Surrogate-model predictions

Compound, System, Method, Result
polar orthorhombic HfO2, Zr substituting for Hf and Cd on the Hf sublattice side by side, surrogate HSE06, complex binding energy for total charge 0 0.1 eV
α-Al2O3, "Te atom occupying an O site next to an extra, interstitial O atom", surrogate HSE06, pair binding energy for a Fermi level at the valence band's top 0.97 eV
SiC, "interstitial Zn atoms with charge 0, 3C", ML-estimated r2SCAN, kinetic barrier to long-range diffusion 1.53 eV